Predictions of a model fitted to DFT for known or invented materials

At the ML model of a learned potential level, La0.66Si0.34O0.906N0.509 glass shows a ρ_mass of 5.4 g/cc.

According to an ML model of a learned potential, Ge26Sb34Te8Se32 glass has a ρ_mass of 5.3 g/cc.

At the ML model of a learned potential level, Si0.63Sr0.37O1.31N0.213 glass shows a ρ_mass of 3.3 g/cc.

According to an ML model of a learned potential, 74.2SiO2·17.6La2O3·8.2Ta2O5 glass has a ρ_mass of 4.2 g/cc.

At the ML model of a learned potential level, As29Sb25S46 glass shows a ρ_mass of 3.9 g/cc.

At the ML model of a learned potential level, amorphous Si50Mg29Sc21 oxide shows a ρ_mass of 2.8 g/cc.

At the ML model of a learned potential level, Si13As8Te79 glass shows a ρ_mass of 5.2 g/cc.

At the ML model of a learned potential level, amorphous S73Mg19Sc8 oxide shows a ρ_mass of 2.9 g/cc.

According to an ML model of a learned potential, amorphous Se21Sb29As13Te23S14 has a ρ_mass of 5.1 g/cc.

According to an ML model of a learned potential, amorphous As23Ge8S69 has a ρ_mass of 2.6 g/cc.

At the ML model of a learned potential level, Si28As24Te20S28 glass shows a ρ_mass of 3.2 g/cc.

According to an ML model of a learned potential, Ge4As41Te37Se18 glass has a ρ_mass of 5.0 g/cc.

According to an ML model of a learned potential, amorphous Ge25Se63Te12 has a ρ_mass of 4.2 g/cc.

According to an ML model of a learned potential, Ge43Sb12Se45 glass has a ρ_mass of 4.8 g/cc.

At the ML model of a learned potential level, Si0.41Ta0.39Y0.2O1.55N0.364 glass shows a ρ_mass of 5.3 g/cc.

According to an ML model of a learned potential, As26Sb15Te59 glass has a ρ_mass of 5.7 g/cc.

According to an ML model of a learned potential, Ge16As6Sb33S45 glass has a ρ_mass of 4.2 g/cc.

At the ML model of a learned potential level, 38.7TiO2·34.6SrO·22SiO2·4.7Sc2O3 glass shows a ρ_mass of 3.9 g/cc.

At the ML model of a learned potential level, Si0.6Ta0.25Al0.15O1.025N0.683 glass shows a ρ_mass of 4.2 g/cc.

According to an ML model of a learned potential, amorphous Si84La16 oxynitride with 11% N has a ρ_mass of 3.0 g/cc.

At the ML model of a learned potential level, Ga0.54Sc0.24Mg0.22O1.081N0.206 glass shows a ρ_mass of 4.0 g/cc.

At the ML model of a learned potential level, Ge35Sb11S54 glass shows a ρ_mass of 3.6 g/cc.

At the ML model of a learned potential level, 71.8GeO2·28.2Al2O3 glass shows a ρ_mass of 3.3 g/cc.

At the ML model of a learned potential level, amorphous Ga8Sb8Ge12Si72 shows a ρ_mass of 4.1 g/cc.

According to an ML model of a learned potential, Si16Sb22S62 glass has a ρ_mass of 2.9 g/cc.

At the ML model of a learned potential level, Ge19As25Sb56 glass shows a ρ_mass of 5.6 g/cc.

According to an ML model of a learned potential, Ge41Si11Te31Se17 glass has a ρ_mass of 4.7 g/cc.

At the ML model of a learned potential level, As23Sb7Te70 glass shows a ρ_mass of 5.7 g/cc.

At the ML model of a learned potential level, Ga5Ge7Sb9Se79 glass shows a ρ_mass of 4.4 g/cc.

According to an ML model of a learned potential, Si0.66Sc0.18La0.16O1.286N0.363 glass has a ρ_mass of 3.5 g/cc.

At the ML model of a learned potential level, amorphous Si74Ta23Ti3 oxide shows a ρ_mass of 3.3 g/cc.

At the ML model of a learned potential level, amorphous Mg87Pt11Y2 oxynitride with 27% N shows a ρ_mass of 3.5 g/cc.